Surrogate-model predictions

## rhombohedral yttrium oxyfluoride, titanium diffusing interstitially, 2+ charge state
surrogate r2SCAN results
migration barrier: 1.93 eV